Machine-learning estimates for known or invented materials (not calculations).

| Crystal | Theory | Remark | Effective work function of the metal on the dielectric [eV] |
|---|---|---|---|
| crystalline Al electrode on a-ZrO2 | ML-DFT-r2SCAN | a learned potential made the glass; this method failed a lab check | 3.6 |
| crystalline Hf3ZrN4 electrode on a-HfSiO4 | ML-DFT-r2SCAN | a learned potential made the glass; this method failed a lab check | 4.8 |
| largely disordered NbY electrode on a-HfO2 | ML-DFT-r2SCAN | a learned potential made the glass; this method failed a lab check | 3.4 |
| crystalline Ni3Pd electrode on a-HfO2 | ML-DFT-r2SCAN | a learned potential made the glass; this method failed a lab check | 4.7 |
| crystalline Zr3NbC4 electrode on a-HfO2, with 4.5 interfacial O atoms per nm² | ML-DFT-r2SCAN | a learned potential made the glass; this method failed a lab check | 3.6 |
| LaBa electrode on a-ZrO2 | ML-DFT-r2SCAN | a learned potential made the glass; this method failed a lab check | 3.6 |
| largely disordered CdY electrode on a-Al2O3, with 2 interfacial O atoms per nm² | ML-DFT-r2SCAN | a learned potential made the glass; this method failed a lab check | 3.3 |
| InTi electrode on a-ZrO2 | ML-DFT-r2SCAN | a learned potential made the glass; this method failed a lab check | 3.8 |
| largely disordered CaPt electrode on a-HfO2, with 7 interfacial O atoms per nm² | ML-DFT-r2SCAN | a learned potential made the glass; this method failed a lab check | 4.1 |
| crystalline Hf3TiC4 electrode on a-HfO2 | ML-DFT-r2SCAN | a learned potential made the glass; this method failed a lab check | 4.7 |
| Pt3Mg electrode on a-HfSiO4 | ML-DFT-r2SCAN | a learned potential made the glass; this method failed a lab check | 4.6 |
| crystalline Y electrode on a-HfSiO4 | ML-DFT-r2SCAN | a learned potential made the glass; this method failed a lab check | 3.7 |